According to ML-DFT-r2SCAN, Ba2Ag2UTe5 (C2/m) (remark: without LO-TO splitting) has a highest Γ-point phonon frequency of 156 cm-1.
At the ML-r2SCAN+rVV10 level, BaZnP2Se8 (P-3) shows a me* of 0.8 m_0.
At the ML-GW (G0W0 from HSE06) level, SrBi2O4 (C2/m) shows a predicted VBM–CBM gap of 4.5 eV.
According to ML-DFT-r2SCAN, NbMo2N3 (Pmn21) has a K0 of 355 GPa.
At the ML-r2SCAN+rVV10 level, amorphous 29.1Na2O·41.1CaO·26.5SiO2·3.3Al2O3 (remark: a learned potential made the glass) shows a mass per unit volume of 2.8 g/cm³.
According to ML-DD-RSH-CAM, an interstitial H atom in Ag2CdO4 (No. 88) (remark: further charges may be stable) has a charge-state transition level (+/0) referenced to the VBM of 2.0 eV.
According to ML-DFT-r2SCAN, the (10-10) surface of CuTiO3 (P-62m) has an ionisation energy of 6.3 eV.
At the ML-r2SCAN with HSE06 band edges level, La2Sb in contact with 4H-SiC(000-1) (remark: this method failed a lab check) shows an electron Schottky barrier of 2.2 eV.
According to ML-DFT-r2SCAN, Mn9Ga7 (P4mm) has a K0 of 84 GPa.
According to ML-DFT-r2SCAN, Sr3Pd2Au2Ge4 (Immm) has a modulus of rigidity of 31 GPa.
According to ML-r2SCAN+rVV10, PbCdS2 (No. 217) has a predicted VBM–CBM gap of 1.8 eV.
At the ML-r2SCAN with HSE06 band edges level, interstitial Ba in Ba2GeO4 (I4/mmm) (remark: further charges may be stable) shows a charge-state transition level (+/0) referenced to the VBM of 3.9 eV.